Rough figures, taken from calculations and perturbed at random.

For a system consisting of the GaP/Si(001) heterojunction with Cu incorporated interstitially at the interface (1.69×10¹⁴ per cm²), the approximate HSE ΔE_seg (GaP bulk → interface) is -0.6 eV.
In the case of the GaP/Si(001) heterojunction with Br incorporated interstitially at the interface (1.69×10¹⁴ per cm²), the ΔE_seg (GaP bulk → interface) from approximate HSE is about -0.41 eV.
The entry for Zn substituting for Ga or In at the In0.5Ga0.5As/InP(001) interface (0.72×10¹⁴ per cm²) records the approximate r²SCAN ΔE_seg (InP bulk → interface) as about -0.2 eV.
Next is Cl as an interstitial at the interface of AlN on GaN(0001) (2.85×10¹⁴ per cm²), where approximate HSE puts the ΔE_seg (GaN bulk → interface) at about -0.20 eV.
For reference, the approximate HSE interfacial segregation energy (Ge bulk reference) for Ga_Ge or Ga_Si at the Ge/Si(001) interface (1.69×10¹⁴ per cm²) is 0.05 eV.
The ΔE_seg (GaAs bulk → interface) obtained with approximate HSE for Be substituting for Al or Ga at the Al0.5Ga0.5As/GaAs(001) interface (1.56×10¹⁴ per cm²) is about 0.05 eV.
Next is Ga substituting for Ge or Si at the interface between Si0.5Ge0.5 and the Ge(001) substrate (1.55×10¹⁴ per cm²) (remark: the alloy is an ordered stand-in), where approximate r²SCAN puts the ΔE_seg (Si0.5Ge0.5 bulk → interface) at about -0.2 eV.
Here the ΔE_seg (GaAs bulk → interface) for Ge substituting for Al or Ga at the Al0.25Ga0.75As/GaAs(001) interface (1.56×10¹⁴ per cm²) is given by approximate r²SCAN as about 0.0 eV.
If approximate r²SCAN is used for N substituting for As or P at the In0.5Al0.5As/InP(001) interface (0.72×10¹⁴ per cm²), the resulting ΔE_seg (In0.5Al0.5As bulk → interface) is 0.19 eV.
At the approximate r²SCAN level, the ΔE_seg (GaSb bulk → interface) for the InAs/GaSb(001) heterostructure with an interfacial Sb atom replaced by N (0.66×10¹⁴ per cm²) is -0.4 eV.
In the approximate HSE description of beryllium occupying germanium or silicon sites at the interface of silicon grown on (001)-oriented Si0.75Ge0.25 (1.66×10¹⁴ per cm²) (remark: the alloy is an ordered stand-in), the interfacial segregation energy (Si bulk reference) is about -0.29 eV.
The interfacial segregation energy (Si bulk reference) obtained with approximate r²SCAN for an interfacial Sn_Ge or Sn_Si defect in the Si0.75Ge0.25/Si(001) heterostructure (1.69×10¹⁴ per cm²) (remark: the alloy is an ordered stand-in) is 0.0 eV.
